Estimates, from a fitted model

ML-estimated isotropic shear modulus [GPa]:
La0.1Ho0.9 | 24
TaCl1.22Cd0.75 | 22
PrTaO4 (praseodymium orthotantalate) | 71
CuCd0.2Hg0.8InSe3 | 19
Pr3ClO8 | 35
PCl5 | 4.4
Gd2MgSi2 | 58
Sr0.04Ca0.96H2O2 | 21